Predictions of a model fitted to DFT for possibly hypothetical materials

[ML-r2SCAN+rVV10] strontium(111) on top of Sn-terminated orthorhombic perovskite-structured strontium stannate (010) (remark: this method failed a lab check): separation work = 3.00 J/m^2
[ML-r2SCAN+rVV10] rhodium(111) on top of MnP-structured platinum silicide (011) (remark: this method failed a lab check): separation work = 3.83 J/m^2